A fitted model's guesses for possibly hypothetical materials (not first-principles results).

We ran ML-r2SCAN on the (101) surface of NiRh [P4/mmm] and found that its surface energy γ is 2.1 J/m2.

We ran ML-r2SCAN on a (101̄7)-oriented surface of Hf₆Sn₁₂O [R3̄m, no. 166] and found that its surface energy γ is 0.7 J/m2.

When a (0001)-oriented surface of Zr₂Nb₂C₃ [R3̄m, no. 166] is calculated with ML-r2SCAN, the surface energy γ is 2.3 J/m2.

We ran ML-r²SCAN+rVV10 on the (01-18) surface of Sr2Ca2Pt3 [R-3m] and found that its surface energy γ is 0.8 J/m2.

We ran ML-r²SCAN+rVV10 on a (1 0 1)-oriented surface of SrBe₂As₂ [Pnma, no. 62] and found that its surface energy γ is 0.9 J/m2.

When a (0 1 1)-oriented surface of NbInSn [P2₁/c, no. 14] is calculated with ML-r2SCAN, the surface energy γ is 1.0 J/m2.

When the (031) surface of TaVW [Imma] is calculated with ML-r2SCAN, the surface energy γ is 3.5 J/m2.

When a (1 1̄ 0)-oriented surface of NiSnF₄ [P1̄, no. 2] is calculated with ML-r2SCAN, the surface energy γ is 0.3 J/m2.

When a (101̄5)-oriented surface of Ce₃Al₄Si₆ [P3̄m1, no. 164] is calculated with ML-r2SCAN, the surface energy γ is 0.9 J/m2.

When the (001) surface of Mg8Nb9Be4 [P1] is calculated with ML-PBEsol, the surface energy γ is 0.8 J/m2.

We ran ML-r2SCAN on a (0 1 0)-oriented surface of Gd(CNa₂)F [Cmcm, no. 63] and found that its surface energy γ is 0.4 J/m2.

We ran ML-r2SCAN on a (1 1 2)-oriented surface of Na₂Nd₄TaNbO₁₂ [P2₁/c, no. 14] and found that its surface energy γ is 1.1 J/m2.